Estimates, from a fitted model

compound | ML-estimated Debye temperature [kelvin]
Be2SZr4 = 371
Ir6NiSi6 = 344
Ca3Ge4Mn4 = 325
NdP2Pt2 = 272
Mg2P7Rh12 = 319
Re0.62Mo0.38 = 375
Ir2Ni15S15 (space group #221) = 370
Mg16Rh7Zr6 = 284
B2Hf5P (space group #140) = 352
MoTe1.9Se0.1 = 211
GeYZn = 349
Ga0.04Al3.96C3 = 797
AsPtSm = 245
GaIrLu = 216
LaCo2Al5 = 470
Al2Mo6Te6 = 211